Surrogate-model predictions

{"compound": "TiN(100)/PrMg(111) stack", "method": "surrogate r2SCAN+rVV10", "ideal work of separation [J m-2]": 1.56}
{"compound": "BaNb4O6(100)/TaRu(110) stack", "method": "surrogate r2SCAN+rVV10", "ideal work of separation [J m-2]": 4.02}
{"compound": "PrAlO3(01-12)/GaP(110) stack", "method": "surrogate r2SCAN+rVV10", "ideal work of separation [J m-2]": 1.07}
{"compound": "Fm-3m Ir(100) on P42/nmc Zn3P2(100)", "method": "surrogate r2SCAN+rVV10", "remark": "this method failed a lab check: work of separation", "ideal work of separation [J m-2]": 3.74}